a-(Ta2O5)0.575(SiO2)0.315(TiO2)0.11 was studied in ML-r2SCAN+rVV10 (remark: a learned potential made the glass), where its Young's modulus equals 86 GPa. amorphous Mg48Se20Bi16Ba16 oxide was studied in ML-r2SCAN+rVV10 (remark: a learned potential made the glass), where its Young's modulus equals 60 GPa.